# Properties predicted by machine learning

We ran ML-r²SCAN on Zr2Zn2Te3Mo3O24 (space group P63) and found that its electron Fröhlich coupling constant is 4.4.